Estimated by a model fitted to DFT

Calculations on DyH2(110) on a Mo2C(010) substrate with ML-estimated r2SCAN+rVV10 yield a work of separation (WoS) of 2.8 J m⁻².
With ML-estimated r2SCAN+rVV10, we obtain for Sn(100) on HfSiO4(100) (remark: this method failed a lab check: a work of adhesion's change between two substrates) an interfacial cleavage energy of 0.5 J m⁻².
With ML-estimated r2SCAN+rVV10, we obtain for Pm-3m TlBr(110) on Pnma NdRhO3(001) a work of separation (WoS) of 1 J m⁻².
With ML-estimated r2SCAN+rVV10, we obtain for Ti2InN(0001) on an Al2Ge2O7(11-1) substrate (remark: this method failed a lab check: work of separation) a work of separation (WoS) of 2.9 J m⁻².
With ML-estimated r2SCAN+rVV10, we obtain for YGe(001) on a BeTe(111)A substrate (remark: this method failed a lab check: work of separation) a work of separation (WoS) of 1.2 J m⁻².
With ML-estimated r2SCAN+rVV10, we obtain for TbHg(100) on an Au(100) substrate a work of separation (WoS) of 3.4 J m⁻².
With ML-estimated r2SCAN+rVV10, we obtain for NbO(100) on a CrO2(100) substrate a work of separation (WoS) of 3.5 J m⁻².
Calculations on Ir(001) on Ti-terminated Ti2SC(0001) with ML-estimated r2SCAN+rVV10 (remark: this method has passed no lab check, and failed one on pairs that react) yield an interfacial cleavage energy of 6.7 J m⁻².
With ML-estimated r2SCAN+rVV10, we obtain for WC(11-20) on a LaRhO3(110) substrate (remark: this method failed a lab check: work of separation) a work of separation (WoS) of 4 J m⁻².
Calculations on Ti(0001) on Ni2B(112) (CuAl2 structure) with ML-estimated r2SCAN+rVV10 (remark: this method has passed no lab check, and failed one on pairs that react) yield an interfacial cleavage energy of 5.2 J m⁻².
With ML-estimated r2SCAN+rVV10, we obtain for Si(110) on a KBr(100) substrate a work of separation (WoS) of 0.2 J m⁻².
With ML-estimated r2SCAN+rVV10, we obtain for I41md TaAs(001) on P42/mnm SnO2(100) (remark: this method failed a lab check: work of separation) a work of separation (WoS) of 4.2 J m⁻².